Sr8VNi15Sb16 (Cm, #8) | ML-HSE06 hybrid DFT | predicted band gap: 0.00 eV
LiCaAl2Tl2F15 (Cm, #8) | ML-HSE06 hybrid DFT | predicted band gap: 5.15 eV